- ordered ZnSe0.75S0.25 (space group Cmcm, no. 63): ML-r2SCAN meta-GGA electronic permittivity 6.2
- amorphous Ni48Y47B5 oxide: ML-r2SCAN with HSE06's shift (remark: a learned potential made the glass; this method failed a lab check) predicted Tauc gap 4.3 eV
- Al2Cr4Hg3Se12 (space group P3, no. 143): ML-r2SCAN meta-GGA shear modulus 21 GPa
- tantalum diantimonide (20-1)/SrBi2O4 (100) Schottky contact: ML-r2SCAN+rVV10 with HSE06 band edges (remark: this method failed a lab check) electron barrier 1.7 eV
- LiWNpO6 (space group Pbcn, no. 60): ML-r2SCAN meta-GGA predicted band gap 1.0 eV
- PbSc2S4 (space group Pnma, no. 62): ML-HSE06 hybrid DFT (remark: without LO-TO splitting) highest zone-center phonon 377 cm⁻¹
- C12H23Al2YO (space group P-1, no. 2): ML-r2SCAN+rVV10 hole mass 8 m_e
- TiPt8/AlGaN2 (10-10) metal-semiconductor junction: ML-r2SCAN meta-GGA interface energy 1.3 J/m²
- ZrO (space group Pm-3m, no. 221): ML-r2SCAN meta-GGA phonon-limited resistivity at 300 K 41 μΩ cm
- ThRu9Si2 (space group I4_1/amd, no. 141): ML-r2SCAN meta-GGA formation energy -0.3 eV per atom
- amorphous Si64Al30Ga6 oxide: ML-r2SCAN with HSE06's shift (remark: a learned potential made the glass; this method failed a lab check) predicted Tauc gap 6.0 eV
- LaGa0.25Y0.75O3/LaGaO3 on KTaO3(001): an ML model of a dielectric-dependent hybrid + SOC (remark: this method failed a lab check) electron barrier from the first layer into the second -1.0 eV